Machine-learning estimates (not first-principles results):

Within ML-r²SCAN+U, the (100) surface of NbMoO4 [Cmmm] is found to have a valence band maximum below the vacuum level of 5.32 eV.
AcYO2Se(100) [P4mm] was studied in ML-r²SCAN, where its valence band maximum below the vacuum level equals 4.16 eV.